Machine-learning estimates, not calculations

- HfZrO4 in Pc, Zn occupying one Zr site immediately neighbouring Fe on the Zr sublattice, an ordered alloy: estimated HSE06 binding energy (positive if they attract) (Fe_Zr(-3) + Zn_Zr(-2) → Fe_Zr–Zn_Zr(-5)) -0.59 eV
- alpha-Al2O3, C_O-Sn_Al complex: ML-HSE06 binding energy (positive if they attract) (C_O(+3) + Sn_Al(+1) → C_O–Sn_Al(+4)) -0.86 eV
- monoclinic Ga2O3, Mo on Ga's site next to interstitial O: ML-predicted HSE06 binding energy of the complex formed via Mo_Ga(+2) + O_i(0) → Mo_Ga–O_i(+2) 0.27 eV
- zinc-blende BAs, complex of Zr replacing a B atom and a V_As vacancy: estimated HSE06 binding energy for Zr_B(+1) + v_As(+1) → Zr_B–v_As(+2) 1.1 eV
- silicon, As substituting for Si and Pd occupying one Si site on neighbouring sites: ML-HSE06 binding energy (positive if they attract) (As_Si(+1) + Pd_Si(0) → As_Si–Pd_Si(+1)) 0.46 eV
- cubic InP in F-43m, complex of a single B atom replacing In and Cl substituting for P at nearest-neighbour separation: ML-estimated HSE06 energy gain upon B_In(0) + Cl_P(0) → B_In–Cl_P(0) 0.52 eV
- monoclinic ZrO2 in P21/c, Cu_i interstitial paired with interstitial F: ML-predicted HSE06 binding energy, neutral complex from neutral partners 4.02 eV
- CuAu-I ordered InGaAs2 in P-4m2, extra, interstitial oxygen atom beside titanium at an indium site, an ordered alloy: estimated HSE06 binding energy of the pair in charge state +1 0.39 eV
- HfO2 in Pca21, nearest-neighbour pair of In occupying one Hf site and a single La atom replacing Hf: estimated HSE06 Fermi-level-dependent binding energy at mid-gap -0.09 eV
- germanium, Cu_i-H_i pair: surrogate HSE06 binding energy (positive if they attract) (Cu_i(+1) + H_i(-1) → Cu_i–H_i(0)) 1 eV
- rhombohedral LaAlO3 in R-3c, Be on the Al sublattice and a single As atom replacing La side by side: estimated HSE06 binding energy (positive if they attract) (between neutral defects) 2.01 eV
- α-quartz SiO2, Se atom occupying an O site beside Ge on the Si site: surrogate HSE06 association energy for Ge_Si(0) + Se_O(+2) + h⁺ → Ge_Si–Se_O(+3) 0.99 eV
- rutile GeO2, C_O-S_O pair: estimated HSE06 binding energy for E_F pinned at the conduction band's bottom 0.5 eV
- rutile TiO2, Nb on Ti's site next to Sb on Ti's site: ML-estimated HSE06 binding energy (positive if they attract) (between neutral defects) -0.01 eV
- hexagonal La2O3, vacant O site beside Ca at a La site: estimated HSE06 charge-conserving binding energy for Ca_La(-1) + v_O(-2) → Ca_La–v_O(-3) -0.26 eV
- C in Fd-3m, Ga on C's site next to interstitial vanadium (V, which isn't a vacancy): estimated HSE06 binding energy for Ga_C⁰ + vanadiumᵢ²⁺ -> (Ga_C–vanadiumᵢ)²⁺ (isolated defects minus complex) 2.26 eV